formula  symmetry  system  functional  remark  result
In32Se68 glass (at.%)  -  -  ML-r²SCAN with HSE06's shift  a learned potential made the glass; this method failed a lab check  predicted Tauc bandgap Eg 1.3 eV
Rb6TaVS8  P-43m  -  ML-r²SCAN+rVV10  -  predicted band gap Eg 1.8 eV
ordered Rb1.5K0.5O3  C2/c  -  ML-DFT-HSE06  -  predicted band gap Eg 1.2 eV
Ru2Rh5Pt5  C2/m  -  ML-DFT-r2SCAN  -  ħω_p 4.9 eV
Sc5SiS5  Imm2  -  ML-r²SCAN, quasi-harmonic to first order  -  r2SCAN-calculated average linear thermal expansivity at T = 300 K 11 10⁻⁶/K
CaAl7Ag4Sn4Au5  C2  (110)-oriented surface  ML-DFT-r2SCAN  -  work function Φ 4.2 eV
CaB9Sb3H9Rh3  P422  -  ML-DFT-HSE06  -  predicted band gap Eg 1.0 eV
Al15Cr4Si3Rh15  P-4  -  ML-DFT-r2SCAN  -  ħω_p 2.3 eV